Surrogate-model predictions

| compound | method | remark | work of separation W_sep [J m-2] |
|---|---|---|---|
| Al(001) on top of ZrC(110) | ML-predicted r2SCAN+rVV10 | this method has passed no lab check, and failed one on pairs that react | 4.1 |
| SrIn2O4(100) with a BaPdS2(110) overlayer | ML-predicted r2SCAN+rVV10 | - | 1.1 |
| Sb(0001) with a Cu2SnTe3(010) overlayer | ML-predicted r2SCAN+rVV10 | - | 0.3 |
| BaAu2P4(001) with a bcc W(110) overlayer | ML-predicted r2SCAN+rVV10 | this method failed a lab check: work of separation | 3.6 |